compound; space group; case; theory; remark; result
a-B0.8Hf0.2O1.6 in contact with Si3Ge; -; -; ML-r²SCAN with hybrid band edges; "a learned potential made the glass; this method failed a lab check"; conduction band discontinuity (B0.8Hf0.2O1.6 relative to Si3Ge) 3.1 eV
AlZn4IrO12; Amm2, #38; -; ML-r²SCAN; -; compression modulus 155 GPa
Ba3MoN4; Pmn21; Mo on Ba's site; ML-r²SCAN with HSE06 band edges; further charges may be stable; acceptor level (0/−1) above Ev 2.5 eV
ruthenium(0001)/single-layer tin monosulfide contact; -; -; ML-r²SCAN+rVV10; -; energy per unit area to separate the interface into unrelaxed slabs 2.3 J m⁻²
melt-quenched amorphous Al–Si–B–O (15.4 at.% Al, 12 at.% Si, 10.2 at.% B and 62.4 at.% O); -; -; ML-r²SCAN+rVV10; a learned potential made the glass; ΔEf -2.9 eV/atom
HfGa3 on an InGaAs2(001) substrate; -; -; ML-r²SCAN with HSE06 band edges; this method failed a lab check; ΦBn -0.1 eV
Y5MgScC5; Pm, #6; -; ML-r²SCAN; -; modulus of rigidity (G) 47 GPa
RaMg3Sn4O12; I-4, #82; -; ML-r²SCAN, without spin-orbit coupling, over all directions; -; conduction-band effective mass 0.3 m₀
I4/mmm Ba2SnO4(001) on Pnma BaCl2(001); -; -; ML-r²SCAN+rVV10; this method failed a lab check; work of separation per unit area 0.5 J m⁻²
LiMgAs; P4/nmm, #129; -; ML-r²SCAN; without LO-TO splitting; highest-frequency Γ mode without LO–TO splitting 375 cm⁻¹
a-S-Ga-As (23 at.% Ga and 21 at.% As, balance S); -; -; ML-r²SCAN+D3; a learned potential made the glass; formation energy E_f -0.4 eV/atom
Ni2PtBi6; P-31m, #162; -; ML-r²SCAN; -; compression modulus 73 GPa